Rough figures, taken from calculations and perturbed at random

Crystal, System, Theory, Remark, Binding energy (positive if they attract) (between neutral defects) [eV]
m-hafnium dioxide, copper-barium pair (Cuᵢ–Ba_Hf), approximate HSE06, the host may rearrange around Ba_Hf(0), 5.38